# A fitted model's guesses for materials that may not exist (not first-principles results)

We ran ML-r2SCAN on Al1 C2 F2 O1 Sc3 (#186) and found that its formation energy is -2.38 eV per atom. When Fe2 O8 Ta2 Te1 (#9) is calculated with ML-r²SCAN+rVV10, the formation energy is -2.21 eV per atom. We ran ML-r2SCAN on Ac1 O1 Ta1 (#59) and found that its formation energy is -1.89 eV per atom. When MgGe9As14 (R-3c) is calculated with ML-r2SCAN, the formation energy is -0.03 eV per atom.